# Surrogate-model predictions for possibly hypothetical materials

## Ca$_{2}$MnPd$_{5}$B$_{2}$ [P4/mbm]
ML-r²SCAN results
logarithmic volume derivative of the magnetic moment: 0.26

## BaAl [Pm$\bar{3}$m]
ML-r²SCAN results
L* value: 80.5